ML-r²SCAN predicts that the (110) CdV2GeS4 surface [Pna21] (from the bulk band edges) has an IP of 4.87 eV.
ML-HSE gives melt-quenched amorphous Si0.59Sr0.19La0.15Ti0.07O1.44N0.2 (remark: a learned potential made the glass) an estimated band gap Eg including band-tail states of 4.14 eV.
ML-r²SCAN predicts that NbBiNaKO5 [I4/mmm] has an effective mass of electrons of 0.50 m₀.
ML-r²SCAN predicts that the (112) BeIrFe2 surface [P42/mmc] has a γ_surf of 2.39 J m-2.
ML-r²SCAN predicts that the (010) CaBe2P2O8 surface [P-1] (from the bulk band edges) has an IP of 7.48 eV.
ML-r2SCAN+rVV10 with HSE06 band edges gives P63/mmc Pm(0001) on F-43m NbRuSb(110) (remark: this method failed a lab check; 4f levels left out) a Schottky barrier Φn of 0.41 eV.
ML-r2SCAN+rVV10 gives a film of Hf(0001) on YAlO3(001) (orthorhombic perovskite structure) (remark: this method failed a lab check) an interfacial work of separation of 2.31 J m-2.
ML-r²SCAN gives Nb4CaO8 [Cm] a ħω_p of 1.54 eV.
ML-r2SCAN+rVV10 predicts that R-3m CaGa2As2(10-14) on Ibam SiSe2(010) (remark: this method failed a lab check) has an interfacial work of separation of 0.30 J m-2.
ML-r2SCAN+rVV10 with HSE06 band edges gives Pm-3m YB6(110) on Pa-3 MgTe2(110), fit 2 (remark: this method failed a lab check) a Schottky barrier Φn of 0.82 eV.
ML-r2SCAN+rVV10 predicts that the (110) ordered RbHg0.5Cd0.5Sb surface [Pmc21] has an IP of 3.00 eV.
ML-r2SCAN+rVV10 gives ScGdRb4HBrO5 [Pbcn] an effective mass of electrons of 0.61 m₀.